Estimates, from a fitted model

Each compound, then its ML-estimated melting temperature T_m [K]
Ce$_{26}$In$_{9}$Fe$_{8}$ 981
BBrCl$_{4}$ 248
CaMg(GeO$_{3}$)$_{2}$ 1675
Sb$_{2}$Rh$_{3}$SSe 1286
SrIn 1118
LaSn3As3 1139
CsCdFeSe$_{3}$ 1072
Cs$_{5}$Ca$_{2}$ScI$_{12}$ 924
Ho$_{26}$Co$_{8}$Sn$_{9}$ 1398
Co$_{3}$Br$_{2}$Cl$_{6}$ 552
SrPtNi 1554
TiFeSn$_{4}$ 1069
Sr$_{2}$Ca$_{6}$Co$_{4}$Ge$_{7}$ 1389
KTbCu2S3 1331
IrO(SO$_{4}$) 882
BePt 2059
Na3In4I12Br3 550
Ho$_{4}$Nd$_{6}$O$_{10}$S$_{5}$ 2318
K$_{3}$ScBr$_{6}$ 919
XeI2 392
CsCeF$_{4}$ 1283
Li$_{2}$WF$_{6}$ 965
Cs$_{3}$Pr$_{3}$As$_{4}$S$_{16}$ (P$\bar{1}$) 1071
K$_{3}$CoCl$_{6}$ 702
thionyl dichloride 196
Se$_{0.08}$S$_{0.92}$O$_{3}$ 319
NbNi$_{2}$In 1625
PrBSe3 1306
ferric iodide 619
Sm$_{2}$CsCuS$_{4}$ (Cmcm) 1537
FeY$_{2}$Se$_{4}$ 1664
K3FeCl5 779